monoclinic Zn₅Ag₁₀Po₂Ge₃O₂₀ [No. 15] by ML-r2SCAN → conduction-band Fröhlich electron–phonon coupling constant 1.47
trigonal La₄Bi₁₉Te₃P [No. 156] by ML-r2SCAN+rVV10 → predicted fundamental gap including spin–orbit effects 0.00 eV
orthorhombic Sr₃Nb₄S₁₂ [No. 65] by ML-r2SCAN+rVV10 → ρ_calc 3.92 g/cc
orthorhombic Mg₂WO₅ [No. 62] by ML-r2SCAN shifted to the HSE06 gap → Δn(589 nm) 0.080
tetragonal Ba₃HfS₅ [No. 123] by ML-r2SCAN, of the electrons alone, at long wavelengths → linear birefringence 0.058
trigonal ScCoO₃ [No. 147] by ML-r2SCAN shifted to the HSE06 gap → index of refraction at 589 nm 2.35
trigonal ThSnI₆ [No. 163] by ML-r2SCAN+rVV10 and r2SCAN → average LO phonon energy 18.0 meV
monoclinic Ca₃ZnNi₄(SeO₄)₈ [No. 12] by ML-r2SCAN+U → energy by which FM order is favored over the best competing order -2 meV per magnetic atom